Formula  Symmetry  Case  Theory  Remark  Result
orthorhombic CdMnO3 (210)  Pnma  -  ML-r2SCAN+U+rVV10  -  ionization potential 6.63 eV
amorphous Mg52Si40Ta8 oxynitride with 11% N  -  -  ML-r2SCAN  a learned potential made the glass  formation energy -2.70 eV/atom
rhombohedral BaSrNiIr (11-20)  R3m  -  ML-r2SCAN+rVV10  -  work function 2.61 eV
Fe3Ni on amorphous ZrO2 with 7 O/nm² between them  -  -  ML-r2SCAN  a learned potential made the glass  unrelaxed work of separation 2.67 J/m²
rhombohedral Li3La3TiSe8  R-3m  -  ML-r2SCAN  -  hole mass 0.84 m_e
monoclinic TiCrO2  C2/m  -  ML-r2SCAN+U  -  shear modulus 94 GPa
film of crystalline Ta3PtN4 on ZrO2  -  -  ML-r2SCAN  a learned potential made the glass; this method failed a lab check  effective work function 4.49 eV
orthorhombic Cs3IO5  Cmcm  Cl_O  ML-r2SCAN with HSE06 band edges  further charges may be stable  transition level above valence band (0/-1) 2.45 eV
cubic RbAcO2  Pa-3  -  ML-r2SCAN  -  hole mass 1.62 m_e
Co2FeAl (110) on an orthorhombic BaTiO3 (010) substrate  -  -  ML-r2SCAN+rVV10 with HSE06 band edges  this method failed a lab check  electron barrier 0.16 eV
tetragonal Sr2AgGaO3S (100)  P4/nmm  from the bulk band edges  ML-HSE06  -  ionization potential 4.52 eV
monolayer ZrSe3 on Ni(110)  -  -  ML-r2SCAN+rVV10  -  unrelaxed work of separation 2.55 J/m²
monoclinic Sc3TeH2PtI9  Cc  -  ML-HSE06  -  predicted band gap 1.94 eV
monoclinic RbCrV2O7  P2/c  -  ML-r2SCAN+U and HSE06  -  static dielectric constant 11.4
InAsSb (Sb fraction 0.5625)/GaSb heterojunction, pseudomorphic on AlAs0.4375Sb0.5625(001)  -  -  ML-HSE06 with spin–orbit coupling  this method failed a lab check  hole barrier from the first layer into the second -0.05 eV
monoclinic ordered Ba0.5Ca0.5P2O6  Pm  -  ML-r2SCAN  -  electronic permittivity 2.53